{"compound": "C15H12CdNb4Te4", "space_group": "P-1", "method": "ML-r2SCAN+rVV10", "m_h* (DOS) [m_0]": 3.84}
{"compound": "Ag2BInS4", "space_group": "I-4", "system": "substitutional Br impurity at the S site", "method": "ML-HSE06 hybrid DFT", "remark": "further charges may be stable", "(0/−1) charge transition level below the CBM [eV]": 0.24}
{"compound": "V-Ir-Pd compound V2IrPd5", "space_group": "Cmcm", "method": "ML-r2SCAN meta-GGA", "CIE 1976 lightness": 84.5}
{"compound": "cobalt gallium telluride (CoGa2Te4)", "space_group": "P-3m1", "method": "ML-r2SCAN+rVV10", "C_abs/V of a small sphere in water (700–1350 nm) [μm²/μm³]": 3.17}
{"compound": "strontium bismuth technetium oxide (Sr2BiTcO6)", "space_group": "R-3", "method": "ML-r2SCAN meta-GGA", "stiffness matrix element C11 [GPa]": 202}
{"compound": "Ba6Bi2Sb5Te3Se9", "space_group": "P21/m", "method": "ML-r2SCAN meta-GGA", "N(E_F) [per eV per atom]": 0.118}
{"compound": "lanthanum calcium gallium silicide (LaCaGaSi)", "space_group": "Amm2", "method": "ML-r2SCAN meta-GGA", "atomization energy per atom [eV/atom]": 4.05}
{"compound": "Al5Si5Zn2", "space_group": "C2/m", "method": "ML-r2SCAN meta-GGA", "imaginary dielectric function ε_2 (interband only) at 5 eV": 5.79}